Surrogate-model predictions

[surrogate r2SCAN+rVV10] trigonal SrZn2As2 (0001) on a trigonal HfS2 (0001) substrate: W_sep = 0.35 J m⁻²
[surrogate r2SCAN+rVV10] rhombohedral Pt3Te4 (0001) on an orthorhombic W2C (101) substrate: W_sep = 2.3 J m⁻²
[surrogate r2SCAN+rVV10] hexagonal WC (10-10) on a cubic ScF3 (110) substrate (remark: this method failed a lab check: work of separation): W_sep = 0.66 J m⁻²
[surrogate r2SCAN+rVV10] cubic TbHg (100) on a CsCl-type PrHg (100) substrate: W_sep = 2.89 J m⁻²